Calculated results with some random noise added

| compound | case | functional | location of ε(-1/-2) above the valence band edge [eV] |
|---|---|---|---|
| monoclinic HfO2 | substitutional nitrogen on the oxygen sublattice next to tantalum on the hafnium site | approximate HSE06 | 5.34 |